At the ML-r2SCAN meta-GGA level, Sn2NbTiP2 (space group P4mm) shows an average sound speed v_avg of 3.49 km s⁻¹. According to ML-r2SCAN meta-GGA, Ga2FeV3Hf3 (space group P-62m) has an average sound speed v_avg of 3.09 km s⁻¹. According to ML-r2SCAN meta-GGA, Ga9In2Ag (space group P4/mmm) has an average sound speed v_avg of 1.32 km s⁻¹. According to ML-r2SCAN+U, MgMn2NbO6 (space group P1) has an average sound speed v_avg of 4.20 km s⁻¹. According to ML-r2SCAN meta-GGA, CaAuPd (space group C2/m) has an average sound speed v_avg of 1.99 km s⁻¹. According to ML-r2SCAN meta-GGA, RhCdCa2Te2 (space group Pmmm) has an average sound speed v_avg of 2.28 km s⁻¹. At the ML-r2SCAN meta-GGA level, Sc4Ra3O9 (space group R-3) shows an average sound speed v_avg of 3.36 km s⁻¹. At the ML-r2SCAN meta-GGA level, Ir9NiFe2 (space group P4/mmm) shows an average sound speed v_avg of 3.22 km s⁻¹. According to ML-r2SCAN meta-GGA, HfSc2MnSn4 (space group Ccce) has an average sound speed v_avg of 2.66 km s⁻¹. At the ML-r2SCAN meta-GGA level, Al5RhRu4 (space group P4/mmm) shows an average sound speed v_avg of 4.28 km s⁻¹. At the ML-r2SCAN meta-GGA level, AlAuAg6 (space group P-6m2) shows an average sound speed v_avg of 1.88 km s⁻¹. At the ML-r2SCAN meta-GGA level, FeCaSr4 (space group F-43m) shows an average sound speed v_avg of 1.87 km s⁻¹. At the ML-r2SCAN meta-GGA level, Ag3Sc4Si (space group P4/mmm) shows an average sound speed v_avg of 2.85 km s⁻¹. According to ML-r2SCAN meta-GGA, GaMnSc2Ge (space group P4/mmm) has an average sound speed v_avg of 3.62 km s⁻¹. According to ML-r2SCAN meta-GGA, Mg4Al3Tm2 (space group P63/mmc) has an average sound speed v_avg of 3.27 km s⁻¹. At the ML-r2SCAN meta-GGA level, Pt2Rh5V (space group I4/mmm) shows an average sound speed v_avg of 3.53 km s⁻¹.